Values estimated by a neural network for known or invented materials (not simulated directly)

Within ML-r2SCAN+rVV10, BiNiSe (Pmn2₁, orthorhombic) is found to have a plasma frequency of 3.6 eV.